# Machine-learning estimates for possibly hypothetical materials (not first-principles results)

compound  symmetry  functional  predicted energy gap [eV]
trigonal Sr2AuPt6  P-3m1, No. 164  ML-r²SCAN  0.0
monoclinic C4H4BrAgO4AsS  P2_1/c, No. 14  ML-r2SCAN+rVV10  2.7
tetragonal TiPd2Cu  P4/mmm, No. 123  ML-r²SCAN  0.0
Np3Te4  I-43d  ML-r²SCAN  0.0
cubic Ta2Co2Y7  Fd-3m, No. 227  ML-r2SCAN+U  0.0
tetragonal Sc3Zn21Cu4As2  I4/mcm, No. 140  ML-r²SCAN  0.0
CoNiPd2  P4/mmm  ML-r²SCAN  0.0
rhombohedral Tl2Ge2Au  R-3m, No. 166  ML-r²SCAN  0.0